GdScSe$_{3}$ (I4/mmm, #139) / ML-r2SCAN+rVV10 / ⟨ω$_{ph}$⟩: 140 cm-1
perovskite holmium scandate / ML-r2SCAN+U / ⟨ω$_{ph}$⟩: 336 cm-1
K$_{2}$Na(NH$_{2}$)$_{3}$ (P4$_{2}$/m, #84) / ML-DFT-r2SCAN / ⟨ω$_{ph}$⟩: 861 cm-1
TiNbV$_{2}$O$_{6}$ (C2/c, #15) / ML-r2SCAN+U / ⟨ω$_{ph}$⟩: 365 cm-1
Cs$_{6}$Sn$_{2}$Te$_{6}$Se$_{4}$O$_{31}$ (P$\bar{1}$, #2) / ML-DFT-r2SCAN / ⟨ω$_{ph}$⟩: 327 cm-1
Ca$_{3}$MgCo$_{7}$NiF$_{24}$ (P$\bar{4}$m2, #115) / ML-r2SCAN+U / ⟨ω$_{ph}$⟩: 268 cm-1
Li$_{4}$Be$_{3}$(AsO$_{4}$)$_{3}$Br (P$\bar{4}$3n, #218) / ML-DFT-r2SCAN / ⟨ω$_{ph}$⟩: 466 cm-1
Bi$_{3}$Y$_{5}$S$_{12}$ (C2/m, #12) / ML-DFT-r2SCAN / ⟨ω$_{ph}$⟩: 179 cm-1
K$_{8}$ScTl$_{7}$O$_{16}$ (P$\bar{1}$, #2) / ML-DFT-r2SCAN / ⟨ω$_{ph}$⟩: 236 cm-1
Sb$_{3}$AsS$_{6}$ (P2$_{1}$/m, #11) / ML-r2SCAN+rVV10 / ⟨ω$_{ph}$⟩: 174 cm-1
Sr$_{5}$Mg$_{4}$Cu$_{3}$Ge$_{3}$O$_{9}$F$_{18}$ (P6$_{3}$/m, #176) / ML-DFT-r2SCAN / ⟨ω$_{ph}$⟩: 311 cm-1
Mo$_{3}$Al$_{2}$ (P4/mbm, #127) / ML-DFT-r2SCAN / ⟨ω$_{ph}$⟩: 239 cm-1